triclinic C16H24MgN2O8 [P-1] was studied in ML-r²SCAN, where its optical dielectric constant calculated with r2SCAN equals 2.6.
orthorhombic TiAl2O5 [Pnma] was studied in ML-r²SCAN, where its electronic part of the relative permittivity (εel) equals 4.0.
orthorhombic VAg3OS3 [Cmc2_1] was studied in ML-HSE06, where its electronic part of the relative permittivity (εel) equals 6.2.
Within ML-HSE06, triclinic Mo2La2O9 [P-1] is found to have an electronic part of the relative permittivity (εel) of 4.2.
Within ML-HSE06, on the structure from r2SCAN+U, orthorhombic Ga2PtCoO6 [I2_12_12_1] is found to have an electronic part of the relative permittivity (εel) of 4.8.
Within ML-HSE06, rhombohedral Al3O7P [R3m] is found to have an electronic part of the relative permittivity (εel) of 2.7.
orthorhombic CrGaMgO4 [Imma] was studied in ML-r2SCAN+U and HSE06, where its electronic part of the relative permittivity (εel) equals 3.7.
orthorhombic AgYCaTe2S [Cmcm] was studied in ML-HSE06, where its electronic part of the relative permittivity (εel) equals 7.8.
Sr3AlHfTaO9 [P3c1] was studied in ML-r²SCAN, where its optical dielectric constant calculated with r2SCAN equals 4.1.
trigonal TcCuCsBr6 [P312] was studied in ML-r²SCAN, where its electronic part of the relative permittivity (εel) equals 4.5.
Within ML-r2SCAN+U and HSE06, monoclinic FeHg2SbO6 [C2/m] is found to have an electronic part of the relative permittivity (εel) of 5.2.
Within ML-r²SCAN, orthorhombic MgSeO4 [Cmcm] is found to have an electronic part of the relative permittivity (εel) of 2.8.